Within ML-DFT-r2SCAN, HfSb (P6_3/mmc) is found to have an orientation-averaged linear expansion coefficient α(300 K) of 8.5 ppm/°C. MgAl2Si2 (P-3m1) was studied in ML-DFT-r2SCAN, where its orientation-averaged linear expansion coefficient α(300 K) equals 13.3 ppm/°C.